{"compound": "hexagonal NiTaP", "space_group": "#189", "system": "one tantalum and one nickel atom with their lattice sites swapped, charge: 0", "method": "ML-r2SCAN", "energy to exchange two nearby atoms [eV]": 2.25}
{"compound": "Y3InTe6", "space_group": "R3", "system": "In and Y on each other's sites, charge: 0", "method": "ML-r2SCAN+rVV10", "energy to exchange two nearby atoms [eV]": 0.18}